Machine-learning estimates, not calculations

ML-estimated HSE06 gives a Na_Hf substitution paired with Ta substituting for Hf in o-HfO2 [Pca21] (remark: shallow levels aren't counted) a transition level above valence band (+1/0) of 0.83 eV.